## Ba₂ZnSn (space group Fm3̄m, cubic)
ML-r2SCAN meta-GGA results
shear modulus: 19.8 GPa

## In0.25Al0.625Ga0.125Sb/In0.1875Ga0.8125Sb on InP(001)
ML-HSE06 + spin-orbit coupling results
remark: this method failed a lab check
CBO (In₀.₁₈₇₅Ga₀.₈₁₂₅Sb relative to In₀.₂₅Al₀.₆₂₅Ga₀.₁₂₅Sb): -0.11 eV